Source of all values: a machine-learned model estimating the named method's output, not calculations or measurements. Some random noise has been added.

The table lists the surrogate r2SCAN bulk-to-interface transfer energy (dopant energy at the best interface site minus that in the semiconductor) for an interface between Sn and Ge(001) containing a single Hf interstitial (remark: an idealized interface) as about -1.92 eV.
The value we adopt for the surrogate r2SCAN relaxed film-substrate work of separation of Co(0001) bonded to WO3(001) (monoclinic tungsten trioxide structure) with 5.5e14 C atoms per square centimetre in between (remark: not checked against measurements) is 0.65 J/m2.
Going by surrogate r2SCAN, the segregation energy (dopant energy at the best interface site minus that inside the semiconductor) for a single S atom replacing Si at the buried interface of TiSb-covered Si(001) (remark: an idealized interface) should be -3.5 eV.
In surrogate r2SCAN, the separation energy per unit area (after relaxation, impurity kept on the side that minimizes the energy) associated with the CoAl(110)-on-Ta-ended tungsten carbide-type TaN(10-11) interface carrying 3/4 ML of O (remark: not checked against measurements) is about 1.53 J/m².
The complex binding energy (sum of the two neutral formation energies minus that of the neutral pair) that surrogate HSE06 assigns to In at a site normally held by Ge next to one Ag atom in an interstitial position in SiGe, ordered as zinc blende (the real alloy is random) is 1.18 eV.
Here the segregation energy (negative when the best interface site is more stable than a site inside the semiconductor) for a single Al interstitial at the plane of contact between YRh (relaxed from COD 2310893) and Si(001) (remark: an idealized interface) is given by surrogate r2SCAN as -2.8 eV.
The surrogate r2SCAN+rVV10 work of separation after relaxation for Au(001) on zircon-type ZrSiO4(101) with F at a coverage of 0.82 ML where the two meet (remark: this method failed a lab check: a work of adhesion's change between two substrates) is 1.68 J/m².
If surrogate HSE06 is used for the V_O defect and the Mg-on-Y substitution on neighbouring sites in Y2O3, the resulting binding energy (neutral pair relative to its separate neutral parts, positive if bound) is 4.5 eV.
Note that the surrogate HSE06 neutral binding energy (referenced to the two isolated neutral defects, positive if pairing is favoured) for the Al interstitial and a single Zn interstitial side by side in AlN is about 0.1 eV.
Next is germanium containing interstitial Mn attached to a monovacancy with three Ga substituted in its first shell, where surrogate HSE06 puts the capture energy (drop in energy on adding one neutral interstitial to the neutral cluster) at 2.4 eV.
Within the surrogate r2SCAN approximation, the interface segregation energy for an interface between Yb3Si5 and SiGe(001) containing an extra Cr atom between lattice sites (remark: an idealized interface) takes the value -1.8 eV.
The value we adopt for the surrogate r2SCAN+rVV10 relaxed work of adhesion of a layer of Cr(110) on a substrate of Y2O3(110) (bixbyite structure) with C at a coverage of 1/4 ML sandwiched between them (remark: this method failed a lab check: a work of adhesion's change between two substrates) is 1.2 J/m².
With exchange and correlation described by surrogate HSE06, the pair stabilization energy (energy saved by combining two neutral defects into a neutral complex) for the O vacancy and substitutional B on the Hf site on neighbouring sites in polar orthorhombic HfO2 is 4.11 eV.
